A fitted model's guesses for known or invented materials (not calculations):

[ML-r²SCAN+rVV10 with HSE06 band edges] rhombohedral Sb2Te3 (0001) covered by CsCl-type HoRh (100) (remark: this method failed a lab check; 4f levels left out): hole barrier = 0.25 eV
[ML-r²SCAN+rVV10 with HSE06 band edges] orthorhombic ScAlN2 (010) [wurtzite (10-10)] covered by FeSi-type PdGa (110) (remark: this method failed a lab check): hole barrier = 1.95 eV
[ML-r²SCAN+rVV10 with HSE06 band edges] cubic SrO (100) covered by hexagonal SrAg5 (10-10) (remark: this method failed a lab check): hole barrier = 2.95 eV
[ML-r²SCAN+rVV10 with HSE06 band edges] hexagonal PrBr3 (10-11) covered by pyrite CoS2 (100) (remark: this method failed a lab check; 4f levels left out): hole barrier = 2.82 eV
[ML-r²SCAN+rVV10 with HSE06 band edges] Fm-3m La(111) on I41/amd HfSiO4(101) (remark: this method failed a lab check): hole barrier = 4.93 eV
[ML-r²SCAN+rVV10 with HSE06 band edges] cubic Li2Te (110) covered by monoclinic Cu6Sn5 (001) (remark: this method failed a lab check): hole barrier = 1.51 eV
[ML-r²SCAN+rVV10 with HSE06 band edges] orthorhombic InOF (100) covered by tetragonal ZrSiSe (001) (remark: this method failed a lab check): hole barrier = 3.49 eV
[ML-r²SCAN+rVV10 with HSE06 band edges] P4/mmm FePt(001) on Fd-3m Si(100) (remark: this method failed a lab check): hole barrier = 0.53 eV
[ML-r²SCAN+rVV10 with HSE06 band edges] α-CaF2 (111) covered by orthorhombic PtSi (100), coincidence cell 2 (remark: this method failed a lab check): hole barrier = 6.14 eV
[ML-r²SCAN+rVV10 with HSE06 band edges] 3R-CuCrO2 (1-102) covered by hexagonal WB2 (0001) (remark: this method failed a lab check): hole barrier = 1.69 eV
[ML-r²SCAN+rVV10 with HSE06 band edges] cubic SrS (100) covered by Mn5Si3-type Ti5Si3 (10-10) (remark: this method failed a lab check): hole barrier = 3.23 eV
[ML-r²SCAN+rVV10 with HSE06 band edges] hexagonal CaIn2P2 (0001) covered by hexagonal MoP (0001) (remark: this method failed a lab check): hole barrier = 0.02 eV
[ML-r²SCAN+rVV10 with HSE06 band edges] palmierite-type Ba3P2O8 (0001) covered by tetragonal Ti4O5 (101) (remark: this method failed a lab check): hole barrier = 5.22 eV
[ML-r²SCAN+rVV10 with HSE06 band edges] rhombohedral TlSbTe2 (0001) covered by 413 MAX phase AlTi4N3 (0001) (remark: this method failed a lab check): hole barrier = 0.38 eV
[ML-r²SCAN+rVV10 with HSE06 band edges] R-3m Bi3Se4(0001) on P41212 TeO2(101) (remark: this method failed a lab check): hole barrier = 2.31 eV
[ML-r²SCAN+rVV10 with HSE06 band edges] cubic Li2Te (110) covered by hexagonal MoP (10-11) (remark: this method failed a lab check): hole barrier = 1.67 eV
[ML-r²SCAN+rVV10 with HSE06 band edges] P-6m2 NbN(10-10) on P-421m BaTe3(100) (remark: this method failed a lab check): hole barrier = 0.59 eV
[ML-r²SCAN+rVV10 with HSE06 band edges] orthorhombic InGaN2 (010) [wurtzite (10-10)] covered by hexagonal Hf5Al3N (10-10) (remark: this method failed a lab check): hole barrier = 1.77 eV
[ML-r²SCAN+rVV10 with HSE06 band edges] P-3m1 TiTe2(0001) on I-42m Ag2BaGeS4(100) (remark: this method failed a lab check): hole barrier = 0.50 eV
[ML-r²SCAN+rVV10 with HSE06 band edges] anti-K2NiF4-type Ca4Bi2O (001) covered by body-centered cubic Na (100) (remark: this method failed a lab check): hole barrier = 0.81 eV
[ML-r²SCAN+rVV10 with HSE06 band edges] orthorhombic SiS2 (110) covered by rhombohedral PdCoO2 (01-12) (remark: this method failed a lab check): hole barrier = 2.55 eV
[ML-r²SCAN+rVV10 with HSE06 band edges] cubic CaO (100) covered by rutile-type RuO2 (101), coincidence cell 2 (remark: this method failed a lab check): hole barrier = 1.48 eV
[ML-r²SCAN+rVV10 with HSE06 band edges] cubic AlAs (110) covered by C49 ZrSi2 (021) (remark: this method failed a lab check): hole barrier = 1.34 eV
[ML-r²SCAN+rVV10 with HSE06 band edges] monoclinic Ba2Bi2O5 (100) covered by tetragonal YSi2 (101) (remark: this method failed a lab check): hole barrier = 2.35 eV
[ML-r²SCAN+rVV10 with HSE06 band edges] Im-3m W(111) on Imma MgB7(001) (remark: this method failed a lab check): hole barrier = 1.48 eV
[ML-r²SCAN+rVV10 with HSE06 band edges] Ccce AuSn4(110) on P-43n Ag3PO4(100) (remark: this method failed a lab check): hole barrier = 1.44 eV
[ML-r²SCAN+rVV10 with HSE06 band edges] Pm-3m RuAl(100) on R-3m RbNdO2(0001) (remark: this method failed a lab check; 4f levels left out): hole barrier = 0.62 eV
[ML-r²SCAN+rVV10 with HSE06 band edges] Pnma Ni2Si(100) on Immm CsS(011) (remark: this method failed a lab check): hole barrier = 0.96 eV
[ML-r²SCAN+rVV10 with HSE06 band edges] tetragonal AgTaF6 (001) covered by L12 ScRh3 (100) (remark: this method failed a lab check): hole barrier = 4.08 eV
[ML-r²SCAN+rVV10 with HSE06 band edges] tetragonal CuAlS2 (101) covered by cubic CoSi2 (111) (remark: this method failed a lab check): hole barrier = 1.46 eV
[ML-r²SCAN+rVV10 with HSE06 band edges] orthorhombic Sb2Se3 (101) covered by cubic Ta3Al2C (100), coincidence cell 4 (remark: this method failed a lab check): hole barrier = 0.71 eV
[ML-r²SCAN+rVV10 with HSE06 band edges] cubic Mg2Si (111) covered by tetragonal MoO2 (101) (remark: this method failed a lab check): hole barrier = 0.20 eV